{"formula": "largely disordered LaTc/a-ZrO2 interface", "xc": "ML-DFT (r2SCAN)", "remark": "a learned potential made the glass", "unrelaxed Wad [J m-2]": 3.99}
{"formula": "MgBaO2", "sg": "Pmmn", "xc": "ML-DFT (r2SCAN)", "r2SCAN-calculated ε_inf": 3.66}
{"formula": "amorphous SiO2/HfO2 interface modified by an oxide layer of 75 at.% Ga and 25 at.% V on a cation basis", "xc": "ML-DFT (r2SCAN)", "remark": "a learned potential made the glass; this method failed a lab check; the HfO2 is largely crystalline", "threshold-voltage change (ΔVTH) [V]": 0.076}
{"formula": "Sr0.5Pb0.5TiO3/KNbO3 interface, coherently strained to (001)-oriented Ba0.5Pb0.5TiO3", "xc": "an ML model of a dielectric-dependent hybrid + SOC", "remark": "this method failed a lab check", "valence band discontinuity ΔEv (positive if higher in Sr0.5Pb0.5TiO3) [eV]": 0.93}
{"formula": "amorphous In12As13Te69S6", "xc": "ML-r2SCAN with HSE06's shift", "remark": "a learned potential made the glass; this method failed a lab check", "estimated E_Tauc [eV]": 0.67}
{"formula": "Pt3Ag", "sg": "P4/mmm", "case": "(110) surface", "xc": "ML-DFT (LDA)", "surface energy γ [J m-2]": 1.95}
{"formula": "glassy Si59N22C19 (density 3.017 g/cm³)", "xc": "ML-r2SCAN+rVV10", "remark": "a learned potential made the glass", "formation energy [eV/atom]": -0.22}
{"formula": "SrZr0.25Hf0.75O3/Ba0.5Pb0.5HfO3 on CaTiO3(001)", "xc": "an ML model of a dielectric-dependent hybrid + SOC", "remark": "this method failed a lab check", "conduction band discontinuity ΔEc (positive if higher in Ba0.5Pb0.5HfO3) [eV]": -1.44}